Crystal, Symmetry, System, Method, Remark, Result
Mg4TeSe3, R3m, -, ML-r2SCAN+rVV10, -, mean lattice thermal conductivity with one isotope of each element at 300 K by the Boltzmann equation in r2SCAN 12.5 W/(m K)
amorphous tantalum strontium oxide (Ta0.71Sr0.29O2.065), -, -, ML-r2SCAN+rVV10, a learned potential made the glass, density 6.96 g/cm³
NdRhGe3, I4mm, "Rh and Ge on each other's sites, charge: 0", ML-r2SCAN, -, energy to exchange two nearby atoms 1.28 eV
Ge2CrN3, Cmc21, -, ML-r2SCAN, -, shear modulus 72 GPa